Machine-learning estimates, not calculations

L12 ThRh₃(100) deposited on tetragonal HfO₂(001)
functional: estimated r2SCAN+rVV10
remark: this method failed a lab check: work of separation
work of separation: 1.59 J/m^2

rock-salt KH(100) deposited on L-Mg₂NF(001)
functional: estimated r2SCAN+rVV10
work of separation: 0.81 J/m^2

tetragonal CaHCl(001) deposited on orthorhombic perovskite NaMgF₃(010)
functional: estimated r2SCAN+rVV10
work of separation: 0.42 J/m^2

film of Nb(110) on LiTaO₃(112̄0) (lithium niobate structure)
functional: estimated r2SCAN+rVV10
remark: this method failed a lab check: a work of adhesion's change between two substrates
work of separation: 2.32 J/m^2